ML-r2SCAN predicts that Mn$_2$Al$_2$B in Cmcm, #63 has an estimated band-gap energy of 0.00 eV. ML-r2SCAN+rVV10 with HSE06 band edges predicts that Pnma PtSi(100) on Fm-3m CaO(100) (remark: this method failed a lab check) has an n-type Schottky barrier height of 1.73 eV.